compound  space group  system  theory  result
orthorhombic CuSbS$_{2}$(001)/cubic GaP(110) heterointerface, coincidence cell 2  -  -  ML-r²SCAN+rVV10 with HSE06 band edges  conduction band offset (film relative to the substrate) -0.7 eV
trigonal Cu$_{5}$Tl$_{3}$  P$\bar{3}$m1  neutral point defect V$_{Cu}$  ML-DFT (r2SCAN)  change in net spin moment caused by a single vacancy 0.00 μ_B